Li$_{4}$HgBr$_{5}$ (R3m) by ML-r2SCAN+rVV10 -> electron mass (in the ab plane) 0.69 m_e
CaBi$_{3}$O$_{4}$Br$_{3}$ (I4mm) by ML-r2SCAN+rVV10 -> electron mass (in the ab plane) 0.203 m_e
Ba$_{3}$As$_{2}$Se$_{8}$ (R$\bar{3}$m) by ML-r2SCAN+rVV10 -> electron mass (in the ab plane) 0.31 m_e
Ca$_{2}$SnMoO$_{6}$ (I4/mmm) by ML-r2SCAN+U -> electron mass (in the ab plane) 2.56 m_e
CaMgPBr (R-3m) by ML-r2SCAN+rVV10 -> electron mass (in the ab plane) 0.36 m_e
Ca$_{11}$Si$_{4}$O$_{18}$S (I4/mmm) by ML-r²SCAN -> electron mass (in the ab plane) 0.59 m_e
CdBiF5 (P4/mmm) by ML-r²SCAN -> electron mass (in the ab plane) 0.76 m_e
Ba$_{3}$Ca$_{2}$O$_{5}$ (R$\bar{3}$m) by ML-r²SCAN -> electron mass (in the ab plane) 0.65 m_e
KTl$_{2}$Cl$_{3}$ (I4/mmm) by ML-r2SCAN+rVV10 -> electron mass (in the ab plane) 0.36 m_e
ScLaI$_{6}$ (P$\bar{3}$1m) by ML-r2SCAN+rVV10 -> electron mass (in the ab plane) 4.1 m_e
NiInCrF6 (P312) by ML-r2SCAN+U -> electron mass (in the ab plane) 5.4 m_e
K$_{2}$NaTlH$_{6}$ (I4/m) by ML-r2SCAN+rVV10 -> electron mass (in the ab plane) 0.44 m_e
MgGe$_{2}$Pb$_{3}$I$_{3}$Br$_{9}$ (P$\bar{3}$1m) by ML-r2SCAN+rVV10 -> electron mass (in the ab plane) 0.40 m_e
CsKS (P4/nmm) by ML-r2SCAN+rVV10 -> electron mass (in the ab plane) 0.40 m_e
LiRuCl2F4 (P-421m) by ML-r2SCAN+rVV10 -> electron mass (in the ab plane) 12.5 m_e
Ba3P2S8 (R-3m) by ML-r2SCAN+rVV10 -> electron mass (in the ab plane) 0.53 m_e
RbNaTcCl$_{6}$ (P$\bar{3}$1c) by ML-r2SCAN+rVV10 -> electron mass (in the ab plane) 18.2 m_e
Zn$_{14}$Cd$_{2}$Te$_{8}$Se$_{7}$S (I$\bar{4}$2d) by ML-r2SCAN+rVV10 -> electron mass (in the ab plane) 0.138 m_e
NH$_{4}$PbCl$_{3}$ (R3) by ML-r²SCAN -> electron mass (in the ab plane) 0.64 m_e
Ba2CdGe2O7 (P-421m) by ML-r²SCAN -> electron mass (in the ab plane) 0.39 m_e
Sr$_{6}$Mo$_{3}$O$_{14}$ (P3) by ML-r2SCAN+U -> electron mass (in the ab plane) 14.0 m_e
Mg$_{2}$Ni$_{3}$F$_{10}$ (P$\bar{3}$m1) by ML-r²SCAN -> electron mass (in the ab plane) 11.9 m_e
Li$_{2}$TlYBr$_{6}$ (R$\bar{3}$) by ML-r2SCAN+rVV10 -> electron mass (in the ab plane) 1.34 m_e
SmBeAsO (R-3m) by ML-r²SCAN -> electron mass (in the ab plane) 0.41 m_e
Rb3Pb2F7 (I4/mmm) by ML-r2SCAN+rVV10 -> electron mass (in the ab plane) 0.49 m_e
LaAgSe$_{2}$ (R$\bar{3}$m) by ML-r2SCAN+rVV10 -> electron mass (in the ab plane) 0.85 m_e
Na$_{3}$OsO$_{5}$ (P3$_{1}$21) by ML-r²SCAN -> electron mass (in the ab plane) 18.2 m_e
Gd2NbAsW3O17 (P4/nmm) by ML-r²SCAN -> electron mass (in the ab plane) 1.54 m_e
In$_{2}$SnF$_{6}$ (P6$_{3}$mc) by ML-r²SCAN -> electron mass (in the ab plane) 0.73 m_e
K$_{6}$PoP$_{6}$ (R$\bar{3}$) by ML-r²SCAN -> electron mass (in the ab plane) 1.14 m_e
Pb$_{3}$Ga$_{3}$SbGe$_{2}$O$_{14}$ (P321) by ML-r²SCAN -> electron mass (in the ab plane) 0.44 m_e